Properties predicted by machine learning for real and hypothetical materials (not calculations):

We ran ML-r2SCAN+U on Sr4Fe3GaO12 (space group Fmm2) and found that its predicted bandgap energy is 0.0 eV.